Machine-learning estimates, not calculations

According to ML-predicted HSE06, Se at an O site beside N at an O site in rutile TiO2 (remark: shallow levels aren't counted) has a transition level for +4/-1 relative to the VBM of 1.66 eV.
At the ML-HSE06 level, a nearest-neighbor pair of a Ti_Ga substitution and Be on the Ga site in ZB GaAs (remark: shallow levels aren't counted) shows a ε(0/-1) referenced to the valence band edge of 0.94 eV.
According to ML-predicted HSE06, the Pt-on-Si substitution immediately neighbouring Al at a site normally held by Si in β-SiC (remark: shallow levels aren't counted) has a transition level for -1/-2 relative to the VBM of 1.58 eV.
At the ML-predicted HSE06 level, the nearest-neighbour configuration of Ca occupying one Zr site and one Cr atom in an interstitial position in monoclinic ZrO2 (remark: shallow levels aren't counted) shows a position of the -2/-3 level above the VBM of 5.16 eV.
According to estimated HSE06, a nearest-neighbor pair of Cr substituting for C and Bi on the C site in diamond (C) (remark: shallow levels aren't counted) has an energy of the 0/-1 transition above the valence band top of 4.02 eV.
At the ML-estimated HSE06 level, a complex of Fe at an Al site and a Fe atom occupying an Al site in α-Al2O3 (remark: shallow levels aren't counted) shows a transition level for 0/-1 relative to the VBM of 4.16 eV.
According to ML-estimated HSE06, the C interstitial next to the Ga_Si substitutional defect in β-Si3N4 (remark: shallow levels aren't counted) has a transition level above valence band (+1/0) of 1.73 eV.
According to ML-HSE06, the nearest-neighbour pair of Al at a site normally held by Hf and the O_i defect in monoclinic HfO2 (remark: shallow levels aren't counted) has a +1/0 level, VBM-referenced of 1.38 eV.
According to ML-predicted HSE06, a complex of substitutional F on the O site and a single N atom replacing O at nearest-neighbour separation in cuprite Cu2O (remark: shallow levels aren't counted) has a +1/0 level relative to the VBM of 0.22 eV.
At the ML-HSE06 level, C substituting for La paired with a C atom occupying an O site in hexagonal La2O3 (remark: shallow levels aren't counted) shows a ε(-1/-3) − E_V of 4.21 eV.
At the ML-estimated HSE06 level, the Y_In-F_i pair in bixbyite In2O3 (remark: shallow levels aren't counted) shows a ε(0/-1) − E_V of 0.98 eV.
At the ML-predicted HSE06 level, a vacant silicon site next to interstitial nickel in Si2N2O (Cmc21) (remark: shallow levels aren't counted) shows a thermodynamic -3/-4 level above the valence band of 5.73 eV.
According to surrogate HSE06, K at a Ga site beside F on the O site in β-Ga2O3 (remark: shallow levels aren't counted) has a ε(+1/0) − E_V of 1.04 eV.
According to surrogate HSE06, a vacant N site and an interstitial Cr atom on neighbouring sites in cubic BN (remark: shallow levels aren't counted) has a +3/+2 thermodynamic level (from VBM) of 0.8 eV.
At the ML-estimated HSE06 level, Ni in an interstitial position next to vanadium in an interstitial position in diamond cubic Si (remark: shallow levels aren't counted) shows a trap level Et − Ev (2+/+) of 0.29 eV.
At the estimated HSE06 level, a nearest-neighbor pair of Se on the Ge site and a Ru atom occupying a Ge site in diamond-cubic Ge (Fd-3m) (remark: shallow levels aren't counted) shows a thermodynamic charge transition level (+2/+1) from the valence band of 0.59 eV.